1. Yb3Mn5O12 (space group No. 230): ML-HSE06+D3 estimated band-gap energy 2.17 eV
2. Be13BCl5F24 (space group No. 8): ML-DFT-HSE06 estimated band-gap energy 6.48 eV
3. KAg9Al2 (space group I41/amd): ML-DFT-HSE06 estimated band-gap energy 0.00 eV
4. NaLiSrS2 (space group No. 69): ML-G0W0 with spin-orbit coupling estimated band-gap energy 4.73 eV
5. C15H13N3 (space group No. 2): ML-DFT-HSE06 estimated band-gap energy 3.23 eV
6. GaGeSe (space group No. 164): an ML model of an optimally tuned hybrid with spin-orbit coupling estimated band-gap energy 1.13 eV
7. Ba3ZnH2Te3 (space group No. 12): ML-DFT-HSE06 estimated band-gap energy 2.53 eV
8. LaBiBr6 (space group No. 174): ML-DFT-HSE06 estimated band-gap energy 3.85 eV
9. In(SO4)(OH) (space group No. 2): ML-HSE06+D3 estimated band-gap energy 5.64 eV
10. lithium zirconium oxide (space group No. 12): ML-G0W0 with spin-orbit coupling estimated band-gap energy 6.60 eV
11. S14H9IN2 (space group No. 2): ML-DFT-HSE06 estimated band-gap energy 2.80 eV
12. InCrO2S (space group No. 62): ML-HSE06+D3 estimated band-gap energy 2.50 eV
13. Si9H14O3 (space group No. 2): ML-DFT-HSE06 estimated band-gap energy 4.12 eV
14. Ba2LaZnSe5 (space group Cmc21): ML-G0W0 with spin-orbit coupling estimated band-gap energy 1.22 eV
15. AlPaS4 (space group No. 141): ML-DFT-HSE06 estimated band-gap energy 1.87 eV
16. Be(NO3)F (space group No. 19): ML-DFT-HSE06 estimated band-gap energy 5.96 eV